Bi2In5Mg4Se6Te3 (P3m1) by ML-r²SCAN+rVV10 => Debye temperature 172 K
Ir7Rh3 (Pnma) by ML-r²SCAN => Debye temperature 445 K
Cr3Ge4Mg6N2Zr9 (Pmn21) by ML-r²SCAN => Debye temperature 443 K
SrPt4Sn12 (Im-3) by ML-r²SCAN => Debye temperature 152 K
BaCoFeSi2 (C2) by ML-r²SCAN => Debye temperature 349 K
C12H21NGe (P1) by ML-r²SCAN+rVV10 => Debye temperature 302 K
Mn4Mo3Tb2 (P21/c) by ML-r²SCAN => Debye temperature 300 K
NbTcBe4 (P63mc) by ML-r²SCAN => Debye temperature 759 K
KRbZnGeO4 (Fmmm) by ML-r²SCAN => Debye temperature 300 K
CrO8SbV2 (Cmmm) by ML-r²SCAN+U => Debye temperature 714 K
CaRe5Zr6 (Cmmm) by ML-r²SCAN => Debye temperature 293 K
Ge4Bi2P (R-3m) by ML-r²SCAN+rVV10 => Debye temperature 222 K
Bi2O7PV (P1) by ML-r²SCAN+U => Debye temperature 326 K
Ca3Cu2Pd6 (Im-3m) by ML-r²SCAN => Debye temperature 287 K
Cd3La2O9Sr (P-3m1) by ML-r²SCAN+U => Debye temperature 333 K
Cu4Ir2Mo3 (P-3m1) by ML-r²SCAN => Debye temperature 367 K
Cd2GeMgMn2O8 (Pca21) by ML-r²SCAN => Debye temperature 459 K
LaRu2ScSi2 (P31m) by ML-r²SCAN => Debye temperature 364 K
Ba3Na2Te4 (C2/m) by ML-r²SCAN+rVV10 => Debye temperature 174 K
Mo4NTe5 (C2/m) by ML-r²SCAN+rVV10 => Debye temperature 222 K
Al10Pd3Pt (R-3m) by ML-r²SCAN => Debye temperature 410 K
Ga2La2S3Se3 (Pnma) by ML-r²SCAN => Debye temperature 288 K
Al4C6Hf3 (R-3m) by ML-r²SCAN => Debye temperature 639 K
AgGa3Sr4 (P4/mmm) by ML-r²SCAN => Debye temperature 224 K
LuMg2Zr (P4/mmm) by ML-r²SCAN => Debye temperature 277 K
AsBa6Pd2 (C2/m) by ML-r²SCAN+rVV10 => Debye temperature 104 K
BaLa3Mg2Zn5 (P4/mmm) by ML-r²SCAN => Debye temperature 235 K
B2IrNb6Sr3 (R-3m) by ML-r²SCAN => Debye temperature 299 K
calcium hydride (P42/mnm) by ML-r²SCAN => Debye temperature 550 K
Ba3Fe(GaO3)3 (R-3) by ML-r²SCAN+U => Debye temperature 381 K
Al3IrPt2Zr3 (P-62m) by ML-r²SCAN => Debye temperature 292 K
MgGa4GeP6 (C222) by ML-r²SCAN => Debye temperature 431 K